Formula, Symmetry, System, Method, Work function [eV]
Mo₂In₅V₅ (10-12) surface, P-31m, -, ML-r2SCAN, 4.2
Nb14FeIr, P4/mmm, (102) surface, ML-r2SCAN, 4.0
NbAu₂BaS₄ (0 0 1) surface, P1, -, ML-r2SCAN, 4.3
In₂Fe₃Si (1 3 1) surface, Cmmm, -, ML-r2SCAN, 4.4